Estimates for ideal, clean interfaces

## CoSi(100) on hexagonal Co(10-11)
ML-predicted r²SCAN+rVV10 results
interfacial work of separation: 4.11 J m-2

## P6/mmm TaB2(0001) on R-3m RbHoS2(0001)
ML-predicted r²SCAN+rVV10 results
remark: this method failed a lab check: work of separation
interfacial work of separation: 0.42 J m-2

## TmOI(001) on BiFeO3(11-20)
ML-predicted r²SCAN+rVV10 results
interfacial work of separation: 0.33 J m-2

## P4/mmm TiAl(001) on P4/mmm SrNb4O6(001)
ML-predicted r²SCAN+rVV10 results
interfacial work of separation: 2.47 J m-2

## CoGe(110) on tetragonal MoO2(001)
ML-predicted r²SCAN+rVV10 results
interfacial work of separation: 1.77 J m-2

## hexagonal MoTe2(0001) on ZnTe(110)
ML-predicted r²SCAN+rVV10 results
interfacial work of separation: 0.23 J m-2

## TiO2(101) (I41/amd) on CaSnF6(01-12)
ML-predicted r²SCAN+rVV10 results
interfacial work of separation: 0.66 J m-2

## P42/mnm FeGa3(111) on P-3m1 CaMg2As2(0001)
ML-predicted r²SCAN+rVV10 results
interfacial work of separation: 1.21 J m-2

## monoclinic MoO2(10-1) on Ta(111)
ML-predicted r²SCAN+rVV10 results
interfacial work of separation: 3.44 J m-2

## TiRe(100) on Na3OCl(100)
ML-predicted r²SCAN+rVV10 results
remark: this method failed a lab check: work of separation
interfacial work of separation: 2.23 J m-2

## Rh(111) deposited on fluorite-type SrF2(111)
ML-predicted r²SCAN+rVV10 results
remark: this method failed a lab check: a work of adhesion's change between two substrates
interfacial work of separation: 0.64 J m-2

## MgB2(10-11) on PtSn2(111)
ML-predicted r²SCAN+rVV10 results
interfacial work of separation: 1.33 J m-2

## KBr(100) on MnF2(100)
ML-predicted r²SCAN+rVV10 results
interfacial work of separation: 0.29 J m-2

## CuBS2(101) on GeAsSe(001)
ML-predicted r²SCAN+rVV10 results
interfacial work of separation: 0.45 J m-2

## Pmmn Cu3Sn(001) on I4/mmm MoSi2(101)
ML-predicted r²SCAN+rVV10 results
interfacial work of separation: 2.59 J m-2

## P63/mcm Zr5Al3C(10-10) on Pmmn RuB2(110)
ML-predicted r²SCAN+rVV10 results
interfacial work of separation: 3.83 J m-2

## NiS(02-21) on Co2FeSi(111)
ML-predicted r²SCAN+rVV10 results
interfacial work of separation: 3.32 J m-2

## C2/m TaTe2(20-1) on P-3m1 Tm2O2S(0001)
ML-predicted r²SCAN+rVV10 results
remark: this method failed a lab check: work of separation
interfacial work of separation: 0.45 J m-2

## Ni(111) deposited on trigonal boria-type B2O3(01−11)
ML-predicted r²SCAN+rVV10 results
remark: this method failed a lab check: a work of adhesion's change between two substrates
interfacial work of separation: 0.64 J m-2

## LaSn3(100) on NbGa3(101)
ML-predicted r²SCAN+rVV10 results
interfacial work of separation: 2.19 J m-2

## TaGe2(10-11) on hexagonal Co(10-10)
ML-predicted r²SCAN+rVV10 results
interfacial work of separation: 3.52 J m-2

## LaMg3(100) on Mo3Si(100)
ML-predicted r²SCAN+rVV10 results
interfacial work of separation: 2.76 J m-2

## TaB(010) on Al(111)
ML-predicted r²SCAN+rVV10 results
interfacial work of separation: 3.98 J m-2

## Al(001) on ZrSi2(001) (C49 structure)
ML-predicted r²SCAN+rVV10 results
remark: this method has passed no lab check, and failed one on pairs that react
interfacial work of separation: 2.29 J m-2

## Fe(110) on TiSi2(001) (Fddd)
ML-predicted r²SCAN+rVV10 results
interfacial work of separation: 4.91 J m-2

## Ni3C(10-14) on bcc W(100)
ML-predicted r²SCAN+rVV10 results
interfacial work of separation: 5.65 J m-2

## Pd4Se(110) on CoPt(001)
ML-predicted r²SCAN+rVV10 results
interfacial work of separation: 3.38 J m-2

## ScPt(110) on ZrS3(001)
ML-predicted r²SCAN+rVV10 results
remark: this method failed a lab check: work of separation
interfacial work of separation: 1.52 J m-2

## HoAs(100) on ZnAl2O4(100)
ML-predicted r²SCAN+rVV10 results
remark: this method failed a lab check: work of separation
interfacial work of separation: 1.9 J m-2

## P4/mmm CuAu(110) on P212121 GeF2(011)
ML-predicted r²SCAN+rVV10 results
remark: this method failed a lab check: work of separation
interfacial work of separation: 0.52 J m-2

## Hf(10-11) on MoN(10-10)
ML-predicted r²SCAN+rVV10 results
interfacial work of separation: 4.62 J m-2

## Os(0001) on SrAs(10-10)
ML-predicted r²SCAN+rVV10 results
remark: this method failed a lab check: work of separation
interfacial work of separation: 2.41 J m-2